At the ML-r²SCAN level, a-HfSiO₄ with a Fe₃W overlayer (remark: a learned potential made the glass) shows an ideal work of separation with unrelaxed surfaces of 1.61 J m⁻².
At the ML-r²SCAN level, a-Al₂O₃ with a Tl₃Nb overlayer, with 4.5 O/nm² at the interface (remark: a learned potential made the glass) shows an ideal work of separation with unrelaxed surfaces of 1.85 J m⁻².
At the ML-r²SCAN level, a-SiO₂ with a Ca₃W overlayer (remark: a learned potential made the glass) shows an ideal work of separation with unrelaxed surfaces of 3.11 J m⁻².
At the ML-r²SCAN level, CaPd on amorphous ZrO2 (remark: a learned potential made the glass) shows an ideal work of separation with unrelaxed surfaces of 2.53 J m⁻².